{"compound": "GdHfBi4SbO12", "space_group": "Fmm2", "method": "ML-r2SCAN meta-GGA", "maximum piezoelectric energy-harvesting figure of merit (FOM) [GPa]": 6.73}
{"compound": "ZnMnSn2O6", "space_group": "R3", "method": "ML-r2SCAN+U and HSE06", "maximum piezoelectric energy-harvesting figure of merit (FOM) [GPa]": 0.95}